# A fitted model's guesses for real and hypothetical materials

ML-r²SCAN+rVV10 run on Ag(001) coating on Mg-ended MgB2(0001) (remark: this method failed a lab check) finished: interfacial work of separation = 2.24 J m⁻²
ML-G0W0 with spin-orbit coupling run on triclinic SbBSeS3 (P1) finished: estimated band gap = 2.10 eV
ML-hybrid DFT (HSE06) run on orthorhombic HfK2SeS2 (Cmcm) finished: estimated band gap = 2.55 eV
ML-hybrid DFT (HSE06) run on MnCu2Te2S2 (P1) finished: estimated band gap = 0.00 eV
ML-DFT (r2SCAN) run on monoclinic K2C2O4·H2O (C2/c) finished: high-frequency dielectric constant = 2.23
ML-DFT (r2SCAN) run on orthorhombic TiTb2O5, at T = 300 K finished: isotope-pure lattice thermal conductivity (LTC) = 7.4 W/m-K
ML-DFT (r2SCAN) run on orthorhombic Eu4Yb2S6O3 (Imm2) finished: estimated band gap = 0.00 eV
ML-HSE06 + spin-orbit coupling run on In0.25Al0.75As0.4375P0.5625/GaSb on InP(001) (remark: this method failed a lab check) finished: band offset VBM(first layer) − VBM(second layer) = -1.30 eV
ML-r²SCAN+rVV10 run on amorphous hafnium niobium lanthanum oxide (Hf0.86Nb0.08La0.06O2.01) (remark: a learned potential made the glass) finished: modulus of elasticity = 139 GPa
ML-DFT (r2SCAN) run on Ti-Ni metallic glass (23 at.% Ni, balance Ti) (remark: a learned potential made the glass; the modulus is about 15% above a fully relaxed glass's) finished: modulus of elasticity = 95 GPa
ML-r²SCAN+rVV10 with HSE06 band edges run on orthorhombic Fe3C(110) contact to rhombohedral Ga7Te10(01-12) (remark: this method failed a lab check) finished: n-type Schottky barrier = 0.90 eV
ML-hybrid DFT (HSE06) run on tetragonal Hf3Ni4O10 (I4/mmm), sulfur atom occupying an oxygen lattice site (S_{O}) (remark: further charges may be stable) finished: charge-state transition level (+/0) referenced to the VBM = 0.90 eV